Surrogate-model predictions

With ML-r2SCAN+rVV10, we obtain for the FePd (001)/Bi₂O₂Se (112) interface (remark: this method failed a lab check: work of separation) a work of separation of 2.2 J/m².

With ML-r2SCAN+rVV10, we obtain for the Na (110)/MgB₂ (0001) interface a work of separation of 2 J/m².

Calculations on the PtTe (0001)/LaRh (001) interface with ML-r2SCAN+rVV10 yield a work of separation of 1.7 J/m².

Calculations on Cmcm CaSO4(100) on P63/mmc GaS(0001) with ML-r2SCAN+rVV10 yield a work of separation of 0.2 J/m².

Calculations on the CuAu (110)/TiAl (001) interface with ML-r2SCAN+rVV10 yield a work of separation of 3.9 J/m².

With ML-r2SCAN+rVV10, we obtain for thortveitite-type Y₂Si₂O₇ (110) with a Cd (0001) overlayer (remark: this method failed a lab check: a work of adhesion's change between two substrates) a work of separation of 0.6 J/m².

With ML-r2SCAN+rVV10, we obtain for the ZnAl₂S₄ (100)/BAs (100) interface a work of separation of 1.7 J/m².

With ML-r2SCAN+rVV10, we obtain for the Re (0001)/trigonal GeO₂ (101̄0) interface (remark: this method failed a lab check: work of separation) a work of separation of 3.2 J/m².

With ML-r2SCAN+rVV10, we obtain for Zr(0001) on AlF3(01−12) (rhombohedral trifluoride structure) (remark: this method failed a lab check: a work of adhesion's change between two substrates) a work of separation of 1.2 J/m².

Calculations on the PrCuS₂ (001)/KLaO₂ (0001) interface with ML-r2SCAN+rVV10 yield a work of separation of 0.4 J/m².

With ML-r2SCAN+rVV10, we obtain for Pm-3m NbIr3(110) on Pnma CaTiO3(010) (remark: this method failed a lab check: work of separation) a work of separation of 2.3 J/m².

Calculations on Ti-terminated 211 MAX-type Ti₂SnC (0001) with an Ir (111) overlayer with ML-r2SCAN+rVV10 (remark: this method has passed no lab check, and failed one on pairs that react) yield a work of separation of 6.1 J/m².

With ML-r2SCAN+rVV10, we obtain for the MnBi (101̄0)/Rb₂PbCl₆ (110) interface (remark: this method failed a lab check: work of separation) a work of separation of 1.1 J/m².

Calculations on I41/amd Sn(110) on I41/amd HfSiO4(100) with ML-r2SCAN+rVV10 (remark: this method failed a lab check: work of separation) yield a work of separation of 0.6 J/m².

Calculations on the Ta₃N₅ (001)/Pr₂O₂S (0001) interface with ML-r2SCAN+rVV10 yield a work of separation of 1.7 J/m².

With ML-r2SCAN+rVV10, we obtain for the RuGa₂ (010)/ZnAl₂Te₄ (100) interface a work of separation of 0.9 J/m².

With ML-r2SCAN+rVV10, we obtain for the HoRh (110)/TmAu (111) interface a work of separation of 2.5 J/m².

Calculations on molybdenum disilicide-type MoSi₂ (110) with a Ce (111) overlayer with ML-r2SCAN+rVV10 (remark: this method has passed no lab check, and failed one on pairs that react) yield a work of separation of 2.9 J/m².

Calculations on orthorhombic perovskite-type SrHfO₃ (001) with a Cd (0001) overlayer with ML-r2SCAN+rVV10 (remark: this method failed a lab check: a work of adhesion's change between two substrates) yield a work of separation of 0.7 J/m².

With ML-r2SCAN+rVV10, we obtain for the ScRh₃ (100)/Ti₅Al₂C₃ (0001) interface a work of separation of 5.9 J/m².

With ML-r2SCAN+rVV10, we obtain for SiO₂ (100) (rutile type) with a Ni (001) overlayer (remark: this method failed a lab check: a work of adhesion's change between two substrates) a work of separation of 0.7 J/m².

Calculations on the Be (0001)/PtGe (101) interface with ML-r2SCAN+rVV10 yield a work of separation of 2.7 J/m².

With ML-r2SCAN+rVV10, we obtain for the Lu₂Ti₂O₇ (110)/Cs₂SnCl₆ (110) interface a work of separation of 0.5 J/m².

Calculations on ZrO₂ (001) (tetragonal zirconia type) with a TiN (001) overlayer with ML-r2SCAN+rVV10 (remark: this method failed a lab check: a work of adhesion's change between two substrates) yield a work of separation of 1 J/m².